Rough figures, taken from calculations and perturbed at random

Calculations on Al migration by the vacancy mechanism in TiN [Fm-3m] (rock-salt, on Ti's site, paired with a vacancy of Ti) with approximate r2SCAN (remark: The lowest form has the vacancy as far from the guest as the definition allows, so they may repel, and be kept together only by the definition) yield an E_mig for 3D diffusion of 3.67 eV. With approximate HSE06, we obtain for the C-Ga pair (CSi–GaSi) in low quartz (SiO2) (remark: the host may rearrange around C_Si–Ga_Si(+1)) a charge-state transition level (+/0) referenced to the VBM of 0.48 eV. With approximate HSE06, we obtain for the Bi–vacancy pair (E center) (BiGe–VGe) in Ge a charge-state transition level (-/2-) under the CBM of 0.73 eV. With approximate HSE06, we obtain for the Al-B pair (AlSi–BC) in 3C-SiC (remark: Al_Si(0) may not be converged) a binding energy of the complex for neutral defects (positive means attraction) of 1.46 eV. With approximate r2SCAN, we obtain for S migration by the interstitial mechanism in LaAlO3 [R-3c] (rhombohedral, charge -2) an E_mig for 3D diffusion of 2.73 eV. Calculations on an oxygen divacancy (VO–VO) in ordered Hf0.5Zr0.5O2 [#7] (alloy with ordered site occupancy) with approximate HSE06 yield a binding energy of the complex for neutral defects (positive means attraction) of 0.25 eV. Calculations on a gallium–oxygen divacancy (VGa–VO) in ZnGaInO4 [#10] (alloy with ordered site occupancy) with approximate HSE06 yield a charge-state transition level (0/-) referenced to the VBM of 0.78 eV. With approximate HSE06, we obtain for Au on Si's site next to P on Si's site in diamond cubic Si [Fd-3m] a binding energy of the complex for Au_{Si}^{0} + P_{Si}^{+} -> (Au_{Si}-P_{Si})^{+} (positive means attraction) of 1.06 eV. With approximate HSE06, we obtain for the Re-vacancy pair (ReW–VW) in 2H-WSe2 a charge-state transition level (0/-) referenced to the VBM of 0.68 eV. Calculations on Au migration by the interstitial mechanism in Cu2O [Pn-3m] (cuprite, charge -1) with approximate r2SCAN (remark: The lowest form's or the saddle's largest moves, in the smaller cell and then in HSE06, add up to over 0.8 Å, so HSE06's value is less sure) yield an E_mig for 3D diffusion of 0.93 eV. With approximate HSE06, we obtain for the Sr-Zr pair (SrHf–ZrHf) in m-HfO2 (remark: the host may rearrange around Sr_Hf–Zr_Hf(+2); the host may rearrange around Sr_Hf–Zr_Hf(+1)) a charge-state transition level (2+/+) under the CBM of 5.74 eV. With approximate HSE06, we obtain for the Sn-O pair (Sn_{Ga}–O_{i}) in β-Ga2O3 a binding energy of the complex for Sn_{Ga}^{+} + O_{i}^{+} -> (Sn_{Ga}-O_{i})^{2+} (positive means attraction) of -0.56 eV. Calculations on C on O's site next to F on O's site in bixbyite In2O3 [Ia-3] with approximate HSE06 (remark: C_O–F_O(+7) may not be converged; C_O(+6) may not be converged) yield a binding energy of the complex for C_{O}^{6+} + F_{O}^{+} -> (C_{O}-F_{O})^{7+} (positive means attraction) of -1.82 eV. With approximate HSE06, we obtain for the Nb-vacancy pair (NbZr–VO) in monoclinic ZrO2 [#14] a binding energy of the complex for Nb_{Zr}^{-} + V_{O}^{-} + e⁻ -> (Nb_{Zr}-V_{O})^{3-} (positive means attraction) of 0.39 eV. Calculations on Al on Sc's site next to N on O's site in cubic Sc2O3 [Ia-3] with approximate HSE06 yield a charge-state transition level (0/-) referenced to the VBM of 2.34 eV. Calculations on diffusion of the Ti_{Ga}-V_{Ga} complex in GaAs (charge state -2) with approximate HSE06 yield an E_mig for 3D diffusion of 1.73 eV. Calculations on Cd on In's site next to N on P's site in zinc-blende InP [F-43m] with approximate HSE06 yield a binding energy of the complex for EF at the VBM (positive means attraction) of 0.24 eV. With approximate HSE06, we obtain for the O-Sn pair (OC–SnC) in diamond (C) a charge-state transition level (-/2-) referenced to the VBM of 3.9 eV. Calculations on the N-vacancy pair (NO–VO) in cubic Y2O3 [#206] with approximate HSE06 yield a binding energy of the complex for N_{O}^{-} + V_{O}^{0} -> (N_{O}-V_{O})^{-} (positive means attraction) of 0.24 eV. With approximate HSE06, we obtain for the Si-Zn pair (SiGa–ZnGa) in GaN a binding energy of the complex for neutral defects (positive means attraction) of 3.66 eV. With approximate HSE06, we obtain for the Ag-H pair (Ag_{Zn}–H_{i}) in cubic ZnS a binding energy of the complex for Ag_{Zn}^{-} + H_{i}^{-} -> (Ag_{Zn}-H_{i})^{2-} (positive means attraction) of -0.29 eV. Calculations on the C-C pair (CB–CB) in h-BN with approximate HSE06 yield a charge-state transition level (2+/+) referenced to the VBM of 2.2 eV. With approximate r2SCAN, we obtain for F hopping between interstitial positions in Mo an E_mig for 3D diffusion of 0.01 eV. With approximate r2SCAN, we obtain for Pt migration by the interstitial mechanism in YOF [R-3m] (rhombohedral, charge 0) an energy barrier for migration within the (0 0 1) plane of 1.18 eV. With approximate r2SCAN, we obtain for Ru hopping between interstitial positions in θ-Al2O3 (charge state +1, unpaired electrons: 1) a [0 1 0] migration barrier of 0.42 eV. With approximate HSE06, we obtain for the La-Si pair (LaHf–SiHf) in zircon-type HfSiO4 a binding energy of the complex for La_{Hf}^{-} + Si_{Hf}^{-} -> (La_{Hf}-Si_{Hf})^{2-} (positive means attraction) of 0.29 eV. Calculations on the Al-In pair (AlZn–InZn) in ZnSe with approximate HSE06 yield a binding energy of the complex for Al_{Zn}^{+} + In_{Zn}^{+} -> (Al_{Zn}-In_{Zn})^{2+} (positive means attraction) of -0.5 eV. With approximate r2SCAN, we obtain for C hopping between interstitial positions in hcp Ti an energy barrier for migration within the (0 0 1) plane of 2.33 eV. Calculations on Zn hopping between interstitial positions in AlAs (charge state 0) with approximate r2SCAN yield an E_mig for 3D diffusion of 0.67 eV. Calculations on the Sb-vacancy pair (SbSi–VSi) in zinc-blende Si0.5Ge0.5 (alloy with ordered site occupancy) with approximate HSE06 (remark: Sb_Si–v_Si(-2) can rearrange into a lower defect; Sb_Si–v_Si can rearrange into a lower defect) yield a binding energy of the complex for EF at the CBM (positive means attraction) of 1.1 eV. Calculations on a missing Mg atom (VMg) in MgO with approximate HSE06 yield a charge-state transition level (+/0) referenced to the VBM of 0.12 eV.